Estimated by a model fitted to DFT

Calculations on cubic Co₂MnSi(110) grown on B2 PrMg(110) with surrogate r2SCAN+rVV10 yield an ideal work of separation of 3.09 J/m2.